Machine-learning estimates, not calculations

Q: What does ML-predicted HSE06 give for the B_Hf-Nb_Hf complex in monoclinic HfO2 (remark: shallow levels aren't counted)?
A: The position of the 0/-1 level above the VBM is 4.13 eV.